crystal  space group  functional  result
Hf3Pt  Pm-3m  ML-DFT (r2SCAN)  free-carrier plasma frequency 4.15 eV
Y4RhPt  P21/m  ML-DFT (r2SCAN)  free-carrier plasma frequency 2.19 eV
Fe$_5$Bi$_3$As  No. 186  ML-DFT (r2SCAN)  free-carrier plasma frequency 2.73 eV
Ti$_6$NbMo$_2$  No. 164  ML-DFT (r2SCAN)  free-carrier plasma frequency 3.39 eV
ScZrNi$_2$  No. 225  ML-DFT (r2SCAN)  free-carrier plasma frequency 5.43 eV
Nb$_4$Si$_3$  No. 14  ML-DFT (r2SCAN)  free-carrier plasma frequency 2.94 eV
Zr5Tc4Ir  P4/mmm  ML-DFT (r2SCAN)  free-carrier plasma frequency 5.54 eV
V4Ni5  I4/mmm  ML-DFT (r2SCAN)  free-carrier plasma frequency 2.56 eV
MnHf$_2$TaN$_5$  No. 63  ML-r²SCAN, from the Fermi surface  mean plasma frequency 1.89 eV
Na3Ba2Cu2  Cmmm  ML-DFT (r2SCAN)  free-carrier plasma frequency 3.21 eV
La$_2$Au$_4$SnGe$_3$  No. 115  ML-DFT (r2SCAN)  free-carrier plasma frequency 4.14 eV
Y$_{48}$Sb$_2$Te$_{14}$P$_7$S  No. 166  ML-DFT (r2SCAN)  free-carrier plasma frequency 1.54 eV
SrPd5  P3m1  ML-DFT (r2SCAN)  free-carrier plasma frequency 3.66 eV
YNb$_6$Sn$_6$BRu  No. 156  ML-DFT (r2SCAN)  free-carrier plasma frequency 2.15 eV
Hf2NbC3  Pnma  ML-DFT (r2SCAN)  free-carrier plasma frequency 4.81 eV
La$_4$GeBi$_2$  No. 122  ML-r²SCAN+rVV10  free-carrier plasma frequency 1.50 eV
Mg$_4$Zn$_2$Sn  No. 166  ML-DFT (r2SCAN)  free-carrier plasma frequency 6.13 eV
Au$_7$In$_5$  No. 2  ML-DFT (r2SCAN)  free-carrier plasma frequency 5.78 eV
Li$_3$V$_2$N$_4$  No. 82  ML-DFT (r2SCAN)  free-carrier plasma frequency 1.41 eV
BaSb3  C2/m  ML-r²SCAN+rVV10  free-carrier plasma frequency 1.45 eV
Cu$_2$RhF$_6$  No. 58  ML-DFT (r2SCAN)  free-carrier plasma frequency 0.63 eV
hexagonal TbPd5Ga2  P-62m  ML-DFT (r2SCAN)  free-carrier plasma frequency 3.94 eV
LaCrTeSe$_2$  No. 183  ML-DFT (r2SCAN)  free-carrier plasma frequency 0.42 eV
Ca$_8$NiZn$_2$  No. 12  ML-DFT (r2SCAN)  free-carrier plasma frequency 2.62 eV
CaY$_2$Cu$_2$Al$_7$  No. 166  ML-DFT (r2SCAN)  free-carrier plasma frequency 4.05 eV
Mg$_4$AuNi$_5$  No. 123  ML-DFT (r2SCAN)  free-carrier plasma frequency 4.99 eV
Ca$_7$SrAu$_3$  No. 156  ML-r²SCAN+rVV10  free-carrier plasma frequency 2.51 eV
Mn5Be4FeRh3  P4/mmm  ML-DFT (r2SCAN)  free-carrier plasma frequency 3.22 eV
Hf2Zr3Cu3  Pmm2  ML-DFT (r2SCAN)  free-carrier plasma frequency 2.56 eV
Sc$_2$AuCa$_3$  No. 167  ML-DFT (r2SCAN)  free-carrier plasma frequency 1.88 eV
Zr$_5$Sc$_4$Ir$_5$Pd$_4$Ru$_2$  No. 139  ML-DFT (r2SCAN)  free-carrier plasma frequency 3.81 eV
Ca16ZnSb2Pd4Au5  I4mm  ML-DFT (r2SCAN)  free-carrier plasma frequency 2.30 eV